# Surrogate-model predictions for possibly hypothetical materials

[ML-r2SCAN+rVV10] monolayer MoTe2 on Au(110): unrelaxed work of separation = 0.91 J/m²
[ML-r2SCAN+rVV10] Ru(10-10)–ML InSe interface: unrelaxed work of separation = 3.72 J/m²
[ML-r2SCAN+rVV10] Cu(110)–ML SnS interface: unrelaxed work of separation = 1.42 J/m²
[ML-r2SCAN+rVV10] WSi2(110)–ML WSe2 interface: unrelaxed work of separation = 0.67 J/m²
[ML-r2SCAN+rVV10] Bi(01-12)–ML phosphorene interface: unrelaxed work of separation = 0.40 J/m²
[ML-r2SCAN+rVV10] RhTe2–ML Bi2Se3 interface: unrelaxed work of separation = 0.30 J/m²
[ML-r2SCAN+rVV10] monolayer WSe2 on Nb2CS2: unrelaxed work of separation = 0.36 J/m²
[ML-r2SCAN+rVV10] ZrSiTe–ML Bi2Se3 interface: unrelaxed work of separation = 0.26 J/m²
[ML-r2SCAN+rVV10] Pd(100)–ML PtTe2 interface: unrelaxed work of separation = 2.06 J/m²
[ML-r2SCAN+rVV10] ZrSiTe–ML GaSe interface: unrelaxed work of separation = 0.25 J/m²
[ML-r2SCAN+rVV10] TaC(100)–ML MoSi2N4 interface: unrelaxed work of separation = 0.48 J/m²
[ML-r2SCAN+rVV10] As(0001)–ML PtTe2 interface: unrelaxed work of separation = 0.30 J/m²
[ML-r2SCAN+rVV10] graphite–ML phosphorene interface: unrelaxed work of separation = 0.34 J/m²
[ML-r2SCAN+rVV10] VTe2–ML arsenene interface: unrelaxed work of separation = 0.26 J/m²
[ML-r2SCAN+rVV10] TaC(100)–ML WSSe (Se side down) interface: unrelaxed work of separation = 0.54 J/m²
[ML-r2SCAN+rVV10] TaC(100)–ML GaTe interface: unrelaxed work of separation = 0.56 J/m²
[ML-r2SCAN+rVV10] Cr(110)–ML BiOCl interface: unrelaxed work of separation = 1.52 J/m²
[ML-r2SCAN+rVV10] Td-WTe2–ML WSSe (S side down) interface: unrelaxed work of separation = 0.26 J/m²
[ML-r2SCAN+rVV10] Tl(0001)–ML MoSe2 interface: unrelaxed work of separation = 0.48 J/m²
[ML-r2SCAN+rVV10] Cd(0001)–ML SnS2 interface: unrelaxed work of separation = 0.55 J/m²
[ML-r2SCAN+rVV10] ZrC(100)–ML WSSe (Se side down) interface: unrelaxed work of separation = 0.48 J/m²
[ML-r2SCAN+rVV10] Rh(100)–ML MoS2 interface: unrelaxed work of separation = 1.91 J/m²
[ML-r2SCAN+rVV10] Sb(01-12)–ML MoTe2 interface: unrelaxed work of separation = 0.37 J/m²
[ML-r2SCAN+rVV10] Pd(110)–ML InSe interface: unrelaxed work of separation = 1.36 J/m²
[ML-r2SCAN+rVV10] TiS2–ML ZrSe3 interface: unrelaxed work of separation = 0.30 J/m²
[ML-r2SCAN+rVV10] TaN(100)–ML BiOI interface: unrelaxed work of separation = 0.85 J/m²
[ML-r2SCAN+rVV10] Sc(10-10)–ML SnSe2 interface: unrelaxed work of separation = 7.66 J/m²
[ML-r2SCAN+rVV10] Zn(0001)–ML HfSe2 interface: unrelaxed work of separation = 0.49 J/m²
[ML-r2SCAN+rVV10] monolayer WSe2 on TaN(100): unrelaxed work of separation = 1.13 J/m²
[ML-r2SCAN+rVV10] TaC(100)–ML h-BN interface: unrelaxed work of separation = 0.42 J/m²
[ML-r2SCAN+rVV10] Ag(110)–ML PdSe2 interface: unrelaxed work of separation = 1.00 J/m²
[ML-r2SCAN+rVV10] Rh(100)–ML BiOI interface: unrelaxed work of separation = 1.04 J/m²